Estimated by a model fitted to DFT

monoclinic HfO2 (P21/c), iron interstitial beside a Cr_i interstitial by ML-predicted HSE06 (remark: shallow levels aren't counted) => transition level above valence band (0/-1) 4.92 eV
4H-SiC, O at a site normally held by C and Pd substituting for C on neighbouring sites by ML-predicted HSE06 => stabilization energy of the pair in O_C(+2) + Pd_C(0) → O_C–Pd_C(+2) 0.71 eV